ML-r2SCAN with HSE06 band edges predicts that Al on Si's site in Cu2SiS3 (Cc) (in the growth that favours it most) (remark: further charges may be stable) has a defect formation energy at mid-gap of -0.10 eV. ML-r2SCAN+rVV10 with HSE06 band edges predicts that bromine at the sulfur position in BaS$_3$ (P$\bar{4}$2$_1$m) (at the defect's most favorable μ limit) (remark: further charges may be stable) has a defect formation energy at mid-gap of 1.19 eV. ML-r2SCAN+rVV10 with HSE06 band edges gives cobalt at the lithium position in LiAlTe$_2$ (I$\bar{4}$2d) (at the defect's most favorable μ limit) (remark: further charges may be stable) a defect formation energy at mid-gap of 0.82 eV. ML-r2SCAN+rVV10 with HSE06 band edges gives an antimony-site vacancy in SbAs$_7$PbS$_8$ (P$\bar{1}$) (at the defect's most favorable μ limit) (remark: further charges may be stable) a defect formation energy at mid-gap of 1.00 eV.